| crystal | space group | system | theory | remark | result |
|---|---|---|---|---|---|
| InSbTe(001) surface | Pnma | - | ML-r2SCAN+rVV10 | - | surface energy 0.29 J/m2 |
| AlIn3O6 | R-3 | point defect Zn(i) | an ML model of the study of a defect (r2SCAN, against HSE06's band edges) | further charges may be stable | defect's formation energy in mid-gap, under the growth that favours it 0.63 eV |
| Ac2O5Ti | Pnma | point defect Ac(i), at the allowed chemical potentials that minimize its formation energy | ML-r2SCAN with HSE06 band edges | further charges may be stable | formation energy with Fermi level in mid gap -0.41 eV |
| Pnma NiSi(001) on R-3c GaF3(01-12) | - | - | ML-r2SCAN+rVV10 with HSE06 band edges | this method failed a lab check | electron barrier 1.45 eV |